Machine-learning estimates, not calculations

ML-predicted HSE06 predicts that a complex of Sc at a site normally held by Si and the I_O substitutional defect at nearest-neighbour separation in hafnon, HfSiO4 has an energy lowering upon pairing, I_O(-1) + Sc_Si(-1) → I_O–Sc_Si(-2) of 0.2 eV.
ML-estimated HSE06 predicts that Ge on B's site next to interstitial Li in BN (F-43m) has an equilibrium binding energy at mid-gap of -0.58 eV.
ML-HSE06 predicts that the Mn_Hf-Si_Hf pair in monoclinic HfO2 has a binding energy in the neutral charge state of 0.43 eV.
estimated HSE06 predicts that Be on Zr's site next to Ga on Zr's site in monoclinic ZrO2 has a neutral-state association energy of 1.2 eV.
ML-estimated HSE06 gives a complex of Ti substituting for Ga and an extra, interstitial Li atom in β-Ga2O3 a binding energy (positive if they attract) (Ti_Ga(+1) + Li_i(+1) → Ti_Ga–Li_i(+2)) of -0.38 eV.
ML-predicted HSE06 gives the 1NN complex of C occupying one Zr site with one W atom in place of a host Hf atom in Hf0.5Zr0.5O2 in hafnia's polar orthorhombic form, with Hf and Zr in alternate (001) planes a binding energy for C_Zr(0) + W_Hf(+2) → C_Zr–W_Hf(+2) of 1.09 eV.
ML-estimated HSE06 gives a complex of Cu at a B site and Si replacing a B atom in zinc-blende BAs a binding energy for all-neutral constituents of 1.91 eV.
ML-HSE06 predicts that a Ni_i interstitial beside an extra, interstitial hydrogen atom in diamond cubic Si (Fd-3m) has a E_B (neutral) of 0.45 eV.
ML-estimated HSE06 gives Nb on Zn's site next to Ti on Zn's site in wurtzite ZnO (P63mc) an association energy for Nb_Zn(+1) + Ti_Zn(+2) → Nb_Zn–Ti_Zn(+3) of -0.81 eV.
ML-predicted HSE06 predicts that In on Zn's site next to Sr on Zn's site in zinc-blende ZnSe (F-43m) has a pair binding energy at total charge +1 of 0.02 eV.
ML-estimated HSE06 predicts that C on the Si site paired with Sr on the C site in 4H-SiC has a binding energy (positive if they attract) (C_Si(0) + Sr_C(+1) → C_Si–Sr_C(+1)) of 2.78 eV.
ML-estimated HSE06 gives Ag on the Al site next to Ca at an Al site in wurtzite AlN (P63mc) a binding energy (positive if they attract) (Ag_Al(-2) + Ca_Al(-1) → Ag_Al–Ca_Al(-3)) of -0.88 eV.
surrogate HSE06 gives the Lu_Mg-Co_i complex in periclase (MgO) a complex binding energy for total charge 0 of 0.97 eV.
estimated HSE06 gives C occupying one Ga site in the first coordination shell of Nb at a site normally held by Ga in zinc-blende GaP a binding energy for E_F pinned at the conduction band's bottom of 0.39 eV.
ML-HSE06 gives a Ca_Ti substitution paired with a Co interstitial in rutile TiO2 an energy released by the reaction Ca_Ti(0) + Co_i(+3) → Ca_Ti–Co_i(+3) of 0.41 eV.
ML-predicted HSE06 predicts that Sn at a site normally held by C immediately neighbouring a single Na interstitial in C (Fd-3m) has a reaction energy gain for Sn_C(0) + Na_i(+1) → Sn_C–Na_i(+1) of 0.03 eV.
ML-predicted HSE06 gives one Mg atom in place of a host Si atom adjacent to the Be_i defect in α-quartz SiO2 a binding energy (positive if they attract) (Mg_Si(-2) + Be_i(+2) → Mg_Si–Be_i(0)) of 4.12 eV.
ML-estimated HSE06 gives substitutional C on the O site in the first coordination shell of N at a site normally held by O in hexagonal La2O3 an energy lowering upon pairing, C_O(+4) + N_O(-1) → C_O–N_O(+3) of 2.56 eV.
ML-HSE06 predicts that Nb on Mo's site next to Nb on Mo's site in 2H-MoS2 has a binding energy with pair and constituents neutral of -0.53 eV.
ML-estimated HSE06 gives a nearest-neighbor pair of W replacing an In atom and Si at an In site in In0.5Ga0.5As, with In and Ga in alternate (001) planes (the real alloy is mostly random) a fixed-charge binding energy for Si_In(+1) + W_In(+1) → Si_In–W_In(+2) of -0.23 eV.
estimated HSE06 gives a Ni atom at an interstitial site beside interstitial F in SiGe, ordered as zinc blende (the real alloy is random) an association energy for F_i(-1) + Ni_i(0) → F_i–Ni_i(-1) of 0.26 eV.
ML-estimated HSE06 gives a complex of Al at a site normally held by Zn and one Br atom in place of a host Te atom at nearest-neighbour separation in ZnTe (F-43m) a charge-conserving binding energy for Al_Zn(+1) + Br_Te(0) → Al_Zn–Br_Te(+1) of 0.21 eV.
surrogate HSE06 gives Si at a site normally held by In with Si at a site normally held by O as its nearest neighbour in bixbyite In2O3 (Ia-3) a binding energy (positive if they attract) (Si_In(+1) + Si_O(+4) → Si_In–Si_O(+5)) of 0.77 eV.
estimated HSE06 gives substitutional Zn on the Sr site paired with F occupying one O site at nearest-neighbour distance in tetragonal SrTiO3 (I4/mcm) an energy lowering upon pairing, F_O(+1) + Zn_Sr(0) → F_O–Zn_Sr(+1) of 0.07 eV.